ML-r2SCAN+rVV10 gives a neutral oxygen vacancy in HgO5Te2 [Pbcn] (O-rich growth conditions) a formation energy of 2.21 eV.

ML-r2SCAN+U predicts that a neutral oxygen vacancy in Ge3O8Zr [Cmmm] (O-rich growth conditions) has a formation energy of 4.95 eV.

ML-r2SCAN meta-GGA gives a neutral S vacancy in Y4CuS2 [Cmcm] (S-rich) a formation energy of 5.01 eV.

ML-r2SCAN meta-GGA gives a neutral vanadium vacancy in Co4Ni3Si3V8 [Amm2] (V-rich growth conditions) a formation energy of 1.72 eV.

ML-r2SCAN meta-GGA gives a neutral nitrogen vacancy in LaN3Pa [R-3c] (N-rich growth conditions) a formation energy of -0.63 eV.

ML-r2SCAN+rVV10 predicts that a neutral selenium vacancy in Li2Se2Zn [P3m1] (Se-rich growth conditions) has a formation energy of 3.54 eV.

ML-r2SCAN+rVV10 predicts that a neutral antimony vacancy in O3Sb2 [R-3m] (Sb-rich growth conditions) has a formation energy of 3.45 eV.

ML-r2SCAN meta-GGA gives a neutral Mg vacancy in Th2Mg3Cd [P63/mmc] (Mg-rich) a formation energy of 1.36 eV.

ML-r2SCAN meta-GGA predicts that a neutral nitrogen vacancy in Ca3N3Ni8V [Amm2] (N-rich growth conditions) has a formation energy of 2.22 eV.

ML-r2SCAN+rVV10 predicts that a neutral arsenic vacancy in As2S3 [C2/m] (As-rich growth conditions) has a formation energy of 1.88 eV.

ML-r2SCAN meta-GGA predicts that a neutral rhodium vacancy in Ir6RhV [P4/mmm] (Rh-rich growth conditions) has a formation energy of 1.97 eV.

ML-r2SCAN meta-GGA gives a neutral Tb vacancy in Tb2Pd2Pb [C2/c] (Tb-rich) a formation energy of 2.77 eV.